{"compound": "Ba8LaZr6TaO24", "space_group": "#221", "method": "ML-r2SCAN+rVV10", "predicted energy band gap [eV]": 3.55}
{"compound": "CsLiSnBr6", "space_group": "#162", "method": "ML-r2SCAN+rVV10", "predicted energy band gap [eV]": 2.46}